Estimated by a model fitted to DFT

surrogate r2SCAN+rVV10 gives YbPd (110) [Pm-3m] grown on PdCu3 (100) [Pm-3m] an ideal work of separation of 2.83 J/m^2. surrogate r2SCAN+rVV10 predicts that Hf2Si (001) [I4/mcm] grown on Ir (110) [Fm-3m] has an ideal work of separation of 6.02 J/m^2. surrogate r2SCAN+rVV10 predicts that LaSeF (10-12) [P63/mmc] grown on AlO2H (100) [Pnma] has an ideal work of separation of 0.71 J/m^2. surrogate r2SCAN+rVV10 gives P-3m1 HfTe2(0001) on C2/m MgV2O6(10-1) (remark: this method failed a lab check: work of separation) an ideal work of separation of 0.3 J/m^2. surrogate r2SCAN+rVV10 predicts that NiAs (10-10) [P63/mmc] grown on Mg4Nb2O9 (0001) [P-3c1] (remark: this method failed a lab check: work of separation) has an ideal work of separation of 0.48 J/m^2. surrogate r2SCAN+rVV10 predicts that CoPt (101) [P4/mmm] grown on Mg2Sn (111) [Fm-3m] (remark: this method failed a lab check: work of separation) has an ideal work of separation of 2.21 J/m^2. surrogate r2SCAN+rVV10 gives In (101) [I4/mmm] grown on PdCoO2 (01-15) [R-3m] an ideal work of separation of 2.59 J/m^2. surrogate r2SCAN+rVV10 gives Pt2Si (101) [I4/mmm] grown on Tb (10-10) [P63/mmc] an ideal work of separation of 3.85 J/m^2. surrogate r2SCAN+rVV10 predicts that NdSb (100) [Fm-3m] grown on Mg2PN3 (100) [Cmc21] (remark: this method failed a lab check: work of separation) has an ideal work of separation of 0.72 J/m^2. surrogate r2SCAN+rVV10 gives V (111) [Im-3m] grown on Sc2C (0001) [P-3m1] an ideal work of separation of 2.8 J/m^2. surrogate r2SCAN+rVV10 predicts that Fe3Al2Si4 (001) [Cmcm] grown on TiRe (110) [Pm-3m] has an ideal work of separation of 4.71 J/m^2. surrogate r2SCAN+rVV10 gives Ti3AlC (100) [Pm-3m] grown on Ag3PS4 (100) [Pmn21] (remark: this method failed a lab check: work of separation) an ideal work of separation of 2.28 J/m^2. surrogate r2SCAN+rVV10 predicts that SrSe (100) [Fm-3m] grown on BP (100) [F-43m] has an ideal work of separation of 1.5 J/m^2. surrogate r2SCAN+rVV10 predicts that MoC (11-20) [P-6m2] grown on SrCO3 (001) [Pnma] (remark: this method failed a lab check: work of separation) has an ideal work of separation of 1.49 J/m^2. surrogate r2SCAN+rVV10 gives HoRh (110) [Pm-3m] grown on ScNiSb (110) [F-43m] (remark: this method failed a lab check: work of separation) an ideal work of separation of 2.55 J/m^2. surrogate r2SCAN+rVV10 gives Th (100) [Fm-3m] grown on KSmS2 (0001) [R-3m] (remark: this method failed a lab check: work of separation) an ideal work of separation of 0.57 J/m^2. surrogate r2SCAN+rVV10 predicts that Fm-3m Au(100) on Pm-3m SrHg(111) has an ideal work of separation of 2.08 J/m^2. surrogate r2SCAN+rVV10 gives Ru(0001) on YOF(0001) (rhombohedral oxyfluoride structure) (remark: this method failed a lab check: a work of adhesion's change between two substrates) an ideal work of separation of 0.65 J/m^2. surrogate r2SCAN+rVV10 gives CaWO4 (001) [I41/a] grown on Cs2SnCl6 (100) [Fm-3m] an ideal work of separation of 0.23 J/m^2. surrogate r2SCAN+rVV10 predicts that Ag2SO4 (011) [Fddd] grown on Ca3PN (110) [Pm-3m] has an ideal work of separation of 1.94 J/m^2. surrogate r2SCAN+rVV10 predicts that TaO2 (110) [P42/mnm] grown on HfO2 (100) [Pca21] (remark: this method failed a lab check: work of separation) has an ideal work of separation of 1.88 J/m^2. surrogate r2SCAN+rVV10 gives Fm-3m Ag(100) on Cmcm Nb2B3(010) an ideal work of separation of 2.7 J/m^2. surrogate r2SCAN+rVV10 gives Pd (110) [Fm-3m] grown on Rb2PtC2 (10-10) [P-3m1] (remark: this method failed a lab check: work of separation) an ideal work of separation of 0.65 J/m^2. surrogate r2SCAN+rVV10 predicts that Pm-3m TmAu(110) on Pm-3n W(110) has an ideal work of separation of 3.58 J/m^2. surrogate r2SCAN+rVV10 gives LaGa2 (10-12) [P6/mmm] grown on Y5Si3 (10-10) [P63/mcm] an ideal work of separation of 2.21 J/m^2. surrogate r2SCAN+rVV10 gives the Na2O (110)/Bi (0001) interface (remark: this method failed a lab check: a work of adhesion's change between two substrates) an ideal work of separation of 0.5 J/m^2. surrogate r2SCAN+rVV10 predicts that Al (110) [Fm-3m] grown on HfTe5 (010) [Cmcm] has an ideal work of separation of 0.49 J/m^2. surrogate r2SCAN+rVV10 gives CuI (100) [F-43m] grown on InAs (110) [F-43m] an ideal work of separation of 0.41 J/m^2. surrogate r2SCAN+rVV10 predicts that the N-terminated Ti3AlN (001)/TiN (001) interface (remark: this method has passed no lab check, and failed one on pairs that react) has an ideal work of separation of 2.65 J/m^2. surrogate r2SCAN+rVV10 gives Co2FeAl (111) [Fm-3m] grown on ZrNi3 (10-10) [P63/mmc] an ideal work of separation of 4.2 J/m^2. surrogate r2SCAN+rVV10 gives P-3m1 SrZn2As2(0001) on P63mc InN(0001)A an ideal work of separation of 1.84 J/m^2. surrogate r2SCAN+rVV10 gives ZrMo2 (111) [Fd-3m] grown on GaP (110) [F-43m] (remark: this method failed a lab check: work of separation) an ideal work of separation of 3.2 J/m^2.